Properties predicted by machine learning (not first-principles results):

At the ML-r2SCAN with HSE06 band edges level, the point defect F_S in HgRb4P2S8 [P-1] (at the allowed chemical potentials that minimize its formation energy) (remark: further charges may be stable) shows a formation energy with Fermi level in mid gap of 1.0 eV.
According to ML-RPBE, an Y4Se3(01-18) slab [R-3m] has an adsorption energy of O by RPBE of -3.0 eV.
At the ML-r2SCAN+rVV10 with HSE06 band edges level, Mg2GeO4 (110) [Fd-3m] on Sr2In2O5 (100) [Ima2] shows a valence offset (film less substrate) of -2.3 eV.
At the ML-r2SCAN+rVV10 level, an ordered Sn1.5Ge0.5S3(130) slab [Cmc21] shows a surface energy of 0.2 J/m².
At the ML-r²SCAN level, Pd3NbTi4 [P4/mmm] shows a formation energy of -0.4 eV per atom.
According to ML-r2SCAN+rVV10, CaTi2O4 (001) [Cmcm] on a TaRu (110) [P4/mmm] substrate (remark: this method failed a lab check) has a work of separation of 2.9 J/m².
At the ML-r2SCAN+rVV10 with HSE06 band edges level, Pnma YCuS2(100) on P63/mmc MoSe2(0001) shows a valence offset (film less substrate) of -0.7 eV.
According to ML-RPBE, a Pt2AgTe3(0001) slab [P-3m1] has an adsorption energy of H by RPBE of 0.6 eV.
According to ML-r2SCAN+rVV10, RbNa3Sr4Li4S8 [P-42m] has a shear modulus of 28 GPa.
According to ML-r²SCAN, crystalline RuHf on amorphous SiO2 (remark: a learned potential made the glass) has a unrelaxed work of separation of 2.7 J/m².
According to ML-r²SCAN, the (112) surface of YAsGe [Cmcm] has a surface energy of 0.9 J/m².
According to ML-r2SCAN+rVV10, a two-layer Mn3Te4 slab (remark: this method failed a lab check) has a work of separation of 0.51 J/m².
At the ML-PBE0 level, SnLi2Br6 [P42/mnm] shows an estimated band gap of 3.2 eV.
At the ML-r²SCAN level, Sr2PdS8H8 [P21/c] shows a hole mass of 3.1 m_e.
According to ML-r²SCAN, RbPdIO6 [P1] has a bulk modulus of 49 GPa.
At the ML-r2SCAN+rVV10 level, a-Si0.56Al0.44O0.47N0.87 (remark: a learned potential made the glass) shows a formation energy of -1.8 eV/atom.
At the ML-r2SCAN+rVV10 level, the InSe monolayer/Ni (111) interface shows a unrelaxed work of separation of 1.0 J/m².
At the ML-HSE level, MgSiO3 (magnesium metasilicate) [P21/m] shows an estimated band gap of 6.4 eV.
According to ML-HSE, a Ni5O10As2(110) slab [P-1] (from the bulk band edges) has an ionization potential of 7.6 eV.
According to ML-r2SCAN+rVV10, the SnO monolayer/Nb (110) interface has a unrelaxed work of separation of 1.6 J/m².
At the ML-r2SCAN+rVV10 level, Pb3O4BF [Pbcm] (remark: without LO-TO splitting) shows a highest zone-center phonon frequency of 1275 cm⁻¹.
At the ML-r²SCAN level, Sr4InAl3 [Pmm2] shows a shear modulus of 18 GPa.
At the ML-r²SCAN level, amorphous Ta64Si24Zn12 oxide (remark: a learned potential made the glass) shows a static dielectric constant of 13.
According to ML-r2SCAN+rVV10, an Al31Ge16BiS16(110) slab [P2] has an ionization potential of 5.0 eV.